Estimated by a model fitted to DFT

Crystal & Method & Remark & Work of separation [J/m²] \\
\hline
KNdTe$_{2}$(10$\bar{1}$4)/SiC$_{2}$N$_{4}$(100) interface & estimated r2SCAN+rVV10 & - & 0.66 \\
ScPt(110)/CaMg$_{2}$Sb$_{2}$(0001) interface & estimated r2SCAN+rVV10 & this method failed a lab check: work of separation & 1.37 \\
Ti$_{8}$C$_{5}$(0001)/Sn(101) interface & estimated r2SCAN+rVV10 & - & 3.23 \\
Pm-3m ScAl3(110) on I-42d CuAlSe2(110) & estimated r2SCAN+rVV10 & this method failed a lab check: work of separation & 1.62 \\
Fddd TiSi2(001) on Pm-3m YMg(111) & estimated r2SCAN+rVV10 & - & 2.43 \\
P63/mmc Pt2B(0001) on I4/m Ti4O5(101) & estimated r2SCAN+rVV10 & - & 3.97 \\
Bi$_{2}$MgO$_{6}$(110)/InS(100) interface & estimated r2SCAN+rVV10 & - & 1.01 \\
SrWO$_{4}$(001)/LaTaO$_{4}$(100) interface & estimated r2SCAN+rVV10 & - & 0.77 \\
Al3Sc(111) on TiC(001) (rock salt structure) & estimated r2SCAN+rVV10 & this method has passed no lab check, and failed one on pairs that react & 2.26 \\
hexagonal La(0001)/Ti$_{5}$Se$_{4}$(100) interface & estimated r2SCAN+rVV10 & - & 1.6 \\
LaSn$_{3}$(110)/Ru(0001) interface & estimated r2SCAN+rVV10 & - & 2.75 \\
LiO(0001)/Zn$_{2}$SnO$_{4}$(101) [spinel (111)] interface & estimated r2SCAN+rVV10 & - & 1.86 \\
Au(001) on CoSi(001) (FeSi structure) & estimated r2SCAN+rVV10 & this method has passed no lab check, and failed one on pairs that react & 2.53 \\
Pm-3m Ba3SnO(100) on Amm2 BaTiO3(010) & estimated r2SCAN+rVV10 & this method failed a lab check: work of separation & 1.24 \\
Pm-3m NiAl(110) on I-4 Cu2ZnGeTe4(001) & estimated r2SCAN+rVV10 & this method failed a lab check: work of separation & 1.51 \\
P4/mmm MnIr(112) on Fm-3m Rh(110) & estimated r2SCAN+rVV10 & - & 5.68 \\
ScSb(100)/Cr(100) interface & estimated r2SCAN+rVV10 & - & 2.53 \\
MoB(001)/PdSb$_{2}$(110) interface & estimated r2SCAN+rVV10 & - & 2.44 \\
Cu(100)/KSmS$_{2}$(0001) interface & estimated r2SCAN+rVV10 & this method failed a lab check: work of separation & 0.3 \\
interface between V(110) and scheelite-structured CaWO$_{4}$(001) & estimated r2SCAN+rVV10 & this method failed a lab check: a work of adhesion's change between two substrates & 2.21 \\
TmNiSb(110)/MgPSe$_{3}$(0001) interface & estimated r2SCAN+rVV10 & - & 1 \\
CsHgF$_{3}$(100)/MgH$_{2}$(100) interface & estimated r2SCAN+rVV10 & - & 2.01 \\
CaSnF$_{6}$(01$\bar{1}$2)/RbErO$_{2}$(0001) interface & estimated r2SCAN+rVV10 & - & 0.43 \\
Pt(110)/BaAu$_{2}$P$_{4}$(001) interface & estimated r2SCAN+rVV10 & this method failed a lab check: work of separation & 3.2 \\
Fm-3m MgSe(100) on I41/a CaZnF4(001) & estimated r2SCAN+rVV10 & - & 1.17 \\
TiRe(110)/Nb$_{3}$Pt(110) interface & estimated r2SCAN+rVV10 & - & 5 \\
TiO(001)/CuAl$_{2}$(110) interface & estimated r2SCAN+rVV10 & - & 1.95 \\
interface between Nb(110) and rutile-structured RuO$_{2}$(100) & estimated r2SCAN+rVV10 & this method has passed no lab check, and failed one on pairs that react & 4.9 \\
ErMg(110)/MnIr(101) interface & estimated r2SCAN+rVV10 & - & 3.28 \\
Ti$_{2}$GaN(0001)/LaPb$_{3}$(111) interface & estimated r2SCAN+rVV10 & - & 2.8 \\
I41/amd YSi2(001) on I-42d CaGeN2(001) & estimated r2SCAN+rVV10 & this method failed a lab check: work of separation & 2.06 \\
Hf(0001)/LaZn(100) interface & estimated r2SCAN+rVV10 & - & 2.94 \\